Crystal	Space group	Case	Method	Result
Ca-Pt-Ga-Sn compound CaPtGaSn	Cmc21, orthorhombic	(130) face	ML-r²SCAN	r²SCAN ΔE_ads(N) -0.01 eV
Y3Nb2TeSe5	Cm, monoclinic	(010) face	ML-BEEF-vdW, on RPBE's structures	ΔE_ads of H* (DFT, BEEF-vdW) -0.52 eV
NiGePdO4	Pbam, orthorhombic	(111) face	ML-RPBE	RPBE ΔE_ads(*O) 1.94 eV
Rh-Ga compound Rh2Ga9	P21/c, monoclinic	(111) face	ML-RPBE	energy of adsorption of CO (GGA-RPBE) -1.19 eV
NaSc10Co4Hg5Ir2	P-6, hexagonal	(111) face	ML-RPBE	RPBE ΔE_ads(*O) -2.25 eV
TaMoMnCoW2	Pmn21, orthorhombic	(120) face	ML-RPBE	RPBE ΔE_ads(*N) -1.83 eV
ScIr2AlAs	P4/nmm	(001) surface	an ML model of the study of adsorption in HSE06 (starting from r2SCAN's structures)	E_ads(C) from HSE06 2.80 eV
Zr-Ru-Sn compound ZrRuSn5	P4/mmm, tetragonal	(001) face	ML-RPBE	RPBE ΔE_ads(*Cl) -0.58 eV
SrNiSn4	Cmcm	(010) surface	ML-RPBE	energy of adsorption of COOH (GGA-RPBE) -0.23 eV
CaRh5Si2	Immm	(103) surface	an ML model of the study of adsorption in HSE06 (starting from r2SCAN's structures)	HSE06 adsorption energy of CH3 0.29 eV
platinum copper silicide (PtCu2Si3)	P63/mmc, hexagonal	(10-12) face	ML-r²SCAN	r²SCAN ΔE_ads(H) -0.55 eV
PmCuSn2	P4/nmm	(101) surface	ML-RPBE	RPBE ΔE_ads(*H) -0.15 eV
lanthanum zinc oxide (LaZn3O4)	Pm-3n, cubic	(110) face	ML-RPBE	RPBE ΔE_ads(*O) 0.25 eV
iron boride (Fe3B2)	I41/amd, tetragonal	(112) face	an ML model of the study of adsorption in HSE06+D4 (starting from r2SCAN's structures)	ΔE_H* (HSE06+D4) -0.66 eV
AuSiNS	I4/mmm	(103) surface	ML-RPBE	energy of adsorption of CO (GGA-RPBE) -0.55 eV
zinc (Zn)	Fm-3m, cubic	(111) face	ML-RPBE	RPBE ΔE_ads(*H) 0.61 eV
Sr2YMnS5	Cmc21	(010) surface	ML-RPBE	RPBE ΔE_ads(*N) 1.36 eV
Fe11Ga5	Pm-3m	(110) surface	ML-r²SCAN	r²SCAN ΔE_ads(H) -0.88 eV
cobalt tin oxide (Co3SnO6)	P2/m, monoclinic	(100) face	an ML model of the study of adsorption in HSE06+D4 (starting from r2SCAN's structures)	ΔE_F* (HSE06+D4) 0.59 eV
BeZn5Si9P8	P-1	(101) surface	ML-RPBE	RPBE ΔE_ads(*H) -0.53 eV
La-Zr-Pt-Au compound LaZrPt5Au5	P-3m1, trigonal	(01-11) face	ML-RPBE	energy of adsorption of OOH (GGA-RPBE) 2.78 eV
CaCo6O8	Fm-3m	(111) surface	an ML model of the study of adsorption in HSE06+D4 (starting from r2SCAN+rVV10's structures)	ΔE_H* (HSE06+D4) -1.51 eV
Co-Ir compound Co3Ir5	Amm2, orthorhombic	(011) face	ML-RPBE	energy of adsorption of CO (GGA-RPBE) -1.87 eV
LaY2CoO4Cl2	C222	(010) surface	ML-RPBE	RPBE ΔE_ads(*N) 1.55 eV
nickel carbide (Ni6C5)	C2/m, monoclinic	(131) face	ML-r²SCAN	r²SCAN ΔE_ads(O) -0.12 eV
Th-Os-Al compound Th2OsAl3	P63/mmc, hexagonal	(10-10) face	ML-r²SCAN	r²SCAN ΔE_ads(H) -0.82 eV
technetium ruthenium antimonide (Tc3RuSb4)	Pm, monoclinic	(101) face	ML-RPBE	RPBE ΔE_ads(*H) -0.49 eV
Hf-Ta-Ga compound HfTa3Ga2	Fmm2, orthorhombic	(331) face	ML-RPBE	RPBE ΔE_ads(*O) -2.46 eV
NAu2	Fd-3m	(100) surface	ML-r²SCAN	r²SCAN ΔE_ads(H) -0.62 eV
Y2Si2NiGe	Pmm2, orthorhombic	(001) face	an ML model of the study of adsorption in HSE06 (starting from r2SCAN's structures)	E_ads(O) from HSE06 -1.58 eV
HoFe2GeN	Cmcm	(112) surface	ML-RPBE	RPBE ΔE_ads(*O) -1.05 eV
Na8Ca2Zr26N39	P1	(11-1) surface	an ML model of the study of adsorption in HSE06+D4 (starting from r2SCAN's structures)	HSE06-D4 adsorption energy of CO -2.13 eV